Learned estimates of DFT results for real and hypothetical materials (not simulated directly).

formula	method	remark	electron barrier [eV]
AuCu<sub>3</sub> deposited on AlN(0001)	ML-r2SCAN with HSE06 band edges	this method failed a lab check	2.45